These calculated values have been blurred a little, so none is exact.

[approximate r2SCAN meta-GGA] The ΔE relative to the closest pair (lowest found, q = -1, d = 4.5 Å) for Mg on Ga's site next to Sc on Ga's site in wurtzite GaN (P63mc) is about -0.06 eV.
As for Ge migration by the interstitial mechanism in InGaZnO4 (P2/m, ordered crystalline, charge +4) (remark: In r2SCAN a form with the displaced host atom further from the guest, or the host further rearranged, lies up to 0.9 eV below the lowest compact form), the migration barrier height along [0 1 0] with approximate HSE06 hybrid DFT comes out at about 1.16 eV.
This section concerns Ti incorporated on the Hf sublattice complexed with Y incorporated on the Zr sublattice in HZO (Pc, alloy with ordered site occupancy), whose trap level Et − Ev (-/2-) in approximate PBE0 is 4.5 eV.
The value we adopt for the approximate HSE06 hybrid DFT 3D migration barrier of interstitial F diffusion in tetragonal zirconia (singly negative) (remark: With this defect the whole of the smaller supercell can distort from the tetragonal structure, and fall in r2SCAN by 0.4 eV) is 1.16 eV.
Approximate r2SCAN meta-GGA ΔE relative to the closest pair (lowest found, q = +2, d = 5.87 Å) for Si incorporated on the Ga sublattice complexed with Si incorporated on the Ga sublattice in CuAu-type InGaAs2 (alloy with ordered site occupancy) (remark: Si_Ga–Si_Ga(+2) can rearrange into a lower defect): about 0.02 eV.
The approximate r2SCAN+rVV10 number for the interface separation energy of Ag(111) on YF3(111) (β-YF3 structure) (remark: this method failed a lab check: a work of adhesion's change between two substrates) is 0.71 J/m2.
Turning to Sn in place of Ge or Si at the interface of Si0.5Ge0.5 on Si(001) (1.69×10¹⁴ per cm²) (remark: the alloy is an ordered stand-in), the approximate r2SCAN meta-GGA energy of segregation from the silicon interior to the interface amounts to -0.1 eV.
